Rough figures, taken from calculations and perturbed at random

Calculations on Bi occupying one Si site in the first coordination shell of a vacancy on the Si sublattice in diamond cubic Si with approximate HSE06 yield a position of the 0/-1 level above the VBM of 1.22 eV.
Calculations on Mg on B's site next to N on B's site in hexagonal BN with approximate HSE06 yield a transition level above valence band (0/-1) of 3.54 eV.
Calculations on Ga on Hf's site next to Sc on Hf's site in HfZrO4 (Pc) (an ordered alloy) with approximate HSE06 (remark: the host may rearrange around Ga_Hf–Sc_Hf(0)) yield a 0/-2 level relative to the VBM of 1.6 eV.
With approximate HSE06, we obtain for Sr in place of one Hf atom beside a Lu_Hf substitution in monoclinic HfO2 (remark: the host may rearrange around Lu_Hf–Sr_Hf(-1)) a position of the -1/-3 level above the VBM of 1.63 eV.